These calculated values have been blurred a little, so none is exact.

With exchange and correlation described by approximate r2SCAN (VASP, relaxed, force limit: 0.01), the dopant segregation energy referenced to the bulk for P substituting for Si in atomic layer 1 of the interface between amorphous Ti0.50(Si,Ge)0.50 and Si0.5Ge0.5 (site 3, coordinated by 4 Ti and 2 Si, sample 6) is about -1.58 eV.
The dopant segregation energy referenced to the bulk that approximate r2SCAN (VASP, relaxed) assigns to the carbon dopant replacing silicon at film site 11, next to 7 Ti and 2 Si atoms, in sample 17 of an amorphous Ti0.50Si0.50 contact to silicon is -1.08 eV.
Approximate r2SCAN (VASP, relaxed, k points: 4) predicts the dopant segregation energy referenced to the bulk for the boron dopant replacing silicon at film site 11, next to 7 Ti and 2 Si atoms, in sample 7 of an amorphous Ti0.50Si0.50 contact to silicon to be about -0.2 eV.
The approximate r2SCAN (VASP, relaxed) functional places the dopant segregation energy referenced to the bulk for the a-Ti0.50(Si,Ge)0.50/Si0.5Ge0.5 junction with Si replaced by In at site 8 of the amorphous layer (neighbors: 6 Ti + 2 Si, sample 4) at 0.3 eV.
Note that the approximate HSE06 with spin–orbit coupling dopant segregation energy referenced to the bulk for B substituting for Ge in plane 3 (site 3, 2 Ge and 2 Si neighbors) at the a-Ti0.50(Si,Ge)0.50/Si0.5Ge0.5 interface, sample 3 is -0.57 eV.
In approximate r2SCAN (VASP, relaxed), the dopant segregation energy referenced to the bulk associated with Se for Ge in plane 1 (site 2, with 3 Ti, 2 Ge and 1 Si as neighbours) at a contact of amorphous Ti0.50(Si,Ge)0.50 on Si0.5Ge0.5, sample 2 is -2.68 eV.
[approximate HSE06 (VASP, unrelaxed, datasets: semicore)] The dopant segregation energy referenced to the bulk for P_Si in the film at the a-Ti0.50Si0.50/Si interface (wide sample 5, site 19, coordination: 7 Ti, 2 Si) is -0.73 eV.
The approximate r2SCAN (VASP, relaxed, k points: 4) dopant segregation energy referenced to the bulk for B for Si in plane 4 (site 1, with 4 Si as neighbours) at a contact of amorphous Ti0.50Si0.50 on Si, sample 26 is -0.7 eV.
